crystal	symmetry	system	theory	remark	result
amorphous Pb62W17Si17Sn4 oxide	-	-	ML-r²SCAN+rVV10	a learned potential made the glass	density 7.21 g/cm³
Ba2GeTe2S2	P21/m	neutral S vacancy, S-rich	ML-DFT-r2SCAN	-	defect formation energy 2.13 eV
cubic CaS (calcium monosulfide)	Fm-3m	N_{S}	ML-DFT-HSE06	further charges may be stable	transition level above valence band (+1/0) 0.60 eV
hexagonal U2Co3Ge	P63/mmc	(11-21) facet	ML-DFT-r2SCAN	-	surface energy 1.83 J/m²
Fm-3m Ag(110) on Pm-3m ScF3(110)	-	-	ML-r²SCAN+rVV10 with HSE06 band edges	this method failed a lab check	electron barrier 1.57 eV
rhombohedral Pa2CBr	R-3m	(0001) facet	ML-r²SCAN+rVV10	-	work function 4.06 eV
orthorhombic La4O4Se2Os	Amm2	-	ML-DFT-r2SCAN	without LO-TO splitting	top optical phonon 504 cm⁻¹
Fd-3m HfW2(110) on P63/mmc InSe(0001)	-	-	ML-r²SCAN+rVV10 with HSE06 band edges	this method failed a lab check	electron barrier 0.67 eV
LaScO3/SrZrxTi1−xO3 (x = 0.25) grown on LaScO3(001)	-	-	an ML model of a dielectric-dependent hybrid+SOC	this method failed a lab check	hole barrier from the first layer into the second -0.18 eV
rhombohedral YZnAsO	R-3m	As_{O}	ML-r²SCAN with HSE06 band edges	further charges may be stable	transition level above valence band (0/-1) 0.07 eV
trigonal Y2O2S (diyttrium dioxide sulfide)	P-3m1	Cl_{S}, Δμ at the growth limit of lowest defect ΔHf	ML-r²SCAN with HSE06 band edges	further charges may be stable	formation energy with Fermi level in mid gap -1.09 eV
rhombohedral Tb5Sc10Sb3Te10Se5	R-3m	(11-23) facet	ML-DFT-r2SCAN	-	work function 3.55 eV
melt-quenched amorphous Ge40S25Sb35	-	-	ML-r²SCAN with HSE06's shift	a learned potential made the glass; this method failed a lab check	estimated Tauc gap 0.30 eV
Ba4NaSc2B6N11	Im-3m	-	ML-DFT-PBEsol	-	energy of formation -1.24 eV per atom
BaNi3V2O8(OH)2	R-3m	-	ML-DFT-HSE06	-	electronic permittivity 3.82
GaAlBN3	R3m	(01-12) surface	ML-DFT-r2SCAN	-	ionization potential 5.59 eV
tetragonal Li2ZnTi3O8	P-4	-	ML-DFT-r2SCAN	-	bulk modulus 122 GPa
Mg3(BO3)2	Pnnm	N on O's site, in the growth that favours it most	ML-r²SCAN with HSE06 band edges	further charges may be stable	formation energy with Fermi level in mid gap 2.01 eV
tetragonal La4CoTe2	I4/mmm	(112) facet	ML-DFT-r2SCAN	-	adsorption energy of OH by r2SCAN -2.44 eV
tetragonal Y2CuO4	I4/mmm	(103) facet	ML-r²SCAN+U+rVV10	-	ionization potential 5.92 eV
triclinic Ta2SbO6F	P-1	O_{Ta}	ML-r²SCAN with HSE06 band edges	further charges may be stable	transition level above valence band (+1/0) 0.70 eV
trigonal Ba3Ca6Te2Se7	P-31m	-	ML-DFT-r2SCAN	-	electronic permittivity by r2SCAN 5.16
orthorhombic TaIr	Cmmm	(131) facet	ML-DFT-r2SCAN	-	surface energy 2.76 J/m²
tetragonal Co2AgZn9	P4/mmm	-	ML-DFT-r2SCAN	-	shear modulus 46.5 GPa